Machine-learning estimates, not calculations

| compound | space group | case | functional | remark | result |
|---|---|---|---|---|---|
| wurtzite AlN | - | C substituting for Al with one Mn atom in place of a host Al atom as its nearest neighbour | surrogate HSE06 | - | energy released by the reaction C_Al(+1) + Mn_Al(+1) → C_Al–Mn_Al(+2) 0.14 eV |
| HfZrO4 | Pc | substitutional I on the O site directly beside a single Re atom replacing Hf, an ordered alloy | estimated HSE06 | shallow levels aren't counted | transition level above valence band (+1/0) 4.08 eV |
| α-Al2O3 | - | nearest-neighbour configuration of Y at a site normally held by Al and substitutional Li on the Al site | ML-estimated HSE06 | shallow levels aren't counted | -1/-2 ionization level above the VBM 1.76 eV |
| cubic GaP | - | Ga-on-P substitution directly beside interstitial K | ML-predicted HSE06 | shallow levels aren't counted | thermodynamic charge transition level (+1/0) from the valence band 0.56 eV |
| monoclinic Ga2O3 | - | nearest-neighbour configuration of the Cl-on-O substitution and Nb occupying one Ga site | surrogate HSE06 | shallow levels aren't counted | location of ε(+3/+2) above the valence band edge 2.39 eV |
| TaN | P-6m2 | Sb hopping via vacancies, WC-type, on N's site, paired with a vacancy of N | surrogate r2SCAN | - | migration energy 5.27 eV |
| ZrN | - | B atom at an interstitial site, rock-salt | ML-predicted r2SCAN | - | diffusion barrier 1.67 eV |
| monoclinic ZrO2 | P21/c | magnesium replacing a zirconium atom beside calcium substituting for zirconium | ML-predicted HSE06 | shallow levels aren't counted | distance of the 0/-2 level below the conduction band 3.88 eV |
| monoclinic HfO2 | - | As_O-Ta_Hf pair | estimated HSE06 | shallow levels aren't counted | (+2/0) level measured from the valence band maximum 2.11 eV |
| cubic Sc2O3 | - | interstitial Mn atom as a nearest neighbour of an interstitial Mn atom | ML-predicted HSE06 | shallow levels aren't counted | thermodynamic 0/-1 level above the valence band 5.12 eV |
| SiC | - | interstitial Sn in the +1 charge state, 4H | ML-HSE06 | - | migration barrier 3.15 eV |
| sinoite (Si2N2O) | - | substitutional C on the N sublattice paired with Sb replacing a Si atom | estimated HSE06 | shallow levels aren't counted | charge transition level (+1/0) below the conduction band minimum 5.36 eV |
| wurtzite GaN | P63mc | Ge on Ga's site next to Ti on Ga's site | ML-estimated HSE06 | - | charge-conserving binding energy for Ge_Ga(+1) + Ti_Ga(+1) → Ge_Ga–Ti_Ga(+2) -0.44 eV |
| β-Si3N4 | - | substitutional Al on the Si site immediately neighbouring Ag on the Si sublattice | ML-estimated HSE06 | - | binding energy (positive if they attract) (Ag_Si(-1) + Al_Si(-1) → Ag_Si–Al_Si(-2)) -0.24 eV |
| tetragonal SrTiO3 | - | complex of B substituting for Ti and Hf substituting for Sr | ML-estimated HSE06 | - | binding energy of the complex formed via B_Ti(-1) + Hf_Sr(0) → B_Ti–Hf_Sr(-1) 0.1 eV |
| h-BN | P63/mmc | complex of a hydrogen atom at an interstitial site and a sodium interstitial | ML-estimated HSE06 | shallow levels aren't counted | transition level below conduction band (+2/0) 3.93 eV |
| hexagonal La2O3 | - | La-on-O substitution next to the Li-on-La substitution | ML-estimated HSE06 | - | pair binding energy for a Fermi level at mid-gap 3.3 eV |
| zinc-blende InP | - | complex of Hf replacing an In atom and a H interstitial | ML-HSE06 | shallow levels aren't counted | E(+2/0) − E_VBM 0.81 eV |
| zinc-blende SiGe | F-43m | complex of the P_Si substitutional defect and Au occupying one Ge site at nearest-neighbour separation, an ordered alloy | ML-estimated HSE06 | - | binding energy (positive if they attract) (between neutral defects) 1.54 eV |
| rock-salt MgO | - | Ti on Mg's site next to interstitial Fe | surrogate HSE06 | - | binding energy (positive if they attract) (between neutral defects) 0.57 eV |
| cuprite (Cu2O) | - | first-neighbour pair formed by B at a site normally held by Cu and C substituting for O | ML-estimated HSE06 | shallow levels aren't counted | thermodynamic +1/0 level above the valence band 0.49 eV |
| ZnTe | F-43m | vanadium migration by the interstitial mechanism, zinc-blende, charge +1 | estimated DFT (r2SCAN) | - | migration barrier 0.86 eV |
| germanium | - | Te substituting for Ge next to a single Co interstitial | ML-estimated HSE06 | shallow levels aren't counted | ε(+3/+2) − E_V 0.45 eV |
| bixbyite In2O3 | - | first-neighbour pair formed by the Zr_In substitutional defect and the K-on-In substitution | ML-predicted HSE06 | - | binding energy (positive if they attract) (Fermi level at the conduction band's bottom) 0.95 eV |